- N3 Nb2(100) surface (No. 62): ML-RPBE RPBE adsorption energy of S -0.5 eV
- Ag1 As2 Ti3(001) surface (No. 107): ML-r2SCAN meta-GGA E_ads(H) from r2SCAN 0.0 eV